# Machine-learning estimates for materials that may not exist (not simulated directly)

When CCl4FMgNa3O7P2 [P21/m] is calculated with ML-r2SCAN+rVV10 shifted to the HSE06 gap, the static refractive index n(0) is 1.562.
When Ra$_3$Ga(BO$_3$)$_3$ [P$\bar{4}$2m, No. 111] (at 300 K) is calculated with ML-r2SCAN meta-GGA, the lattice thermal conductivity along [001] is 2.37 W/(m·K).
When Zr$_2$GaSi$_2$ [P4/mbm, No. 127] is calculated with ML-r2SCAN meta-GGA, the D(E$_F$) is 0.458 per eV per atom.
When SnGeTe2 [Pmc21] is calculated with ML-r2SCAN+rVV10, the largest phonon frequency in the Brillouin zone is 180 1/cm.